amorphous SiO2/HfO2 with an oxide layer of 75% La and 25% Na; ML-r²SCAN (remark: a learned potential made the glass; this method failed a lab check; the HfO2 is largely crystalline); ΔVt -0.969 V
PdPtAgGa(0 0 1) [P4mm, no. 99]; ML-RPBE; OH adsorption energy (RPBE) 0.67 eV
Ta7Ni3(1 1 -2) [C2/m, no. 12]; an ML model of the study of adsorption in HSE06 (starting from r²SCAN's structures); adsorption energy E_ads of F at the HSE06 level -2.28 eV
MnCoGe2(11-21) [P6/mmm, no. 191]; ML-r²SCAN; E_vac − EF 4.53 eV
Al4Zn2SnSe6 [C2/c, no. 15], Se on the Al site (SeAl); ML-HSE06 (remark: further charges may be stable); ε(0/−) − Ev 0.80 eV
GaAl4Sb5 [Imm2], Mg on Al's site; ML-r²SCAN+rVV10 with HSE06 band edges (remark: further charges may be stable); ε(0/−) − Ev 0.01 eV
amorphous Zr71Si19La10 oxide; ML-r²SCAN+rVV10 (remark: a learned potential made the glass); formation energy -3.55 eV atom⁻¹
Si–Ta–O–N glass (18.8 at.% Si, 13.1 at.% Ta, 64.1 at.% O and 4.1 at.% N); an ML model of a learned potential; ρ 4.23 g/cm3
Mg9Sb2PN3 [P4/mmm]; ML-r²SCAN; estimated energy band gap 1.47 eV
Fe2CrTi3(PO4)6(-1 1 1) [P1, no. 1]; an ML model of the study of adsorption in HSE06+D4 (starting from r²SCAN's structures); adsorption energy E_ads of H2O calculated using HSE06 with the D4 dispersion correction -1.30 eV
monolayer Bi2Te3 on a TiSe2 electrode; ML-r²SCAN+rVV10; unrelaxed W_sep 0.25 J/m^2
HgZnSe2 [Pna2_1, no. 33], Se-site As (AsSe); ML-r²SCAN+rVV10 with HSE06 band edges (remark: further charges may be stable); ε(0/−) − Ev 0.31 eV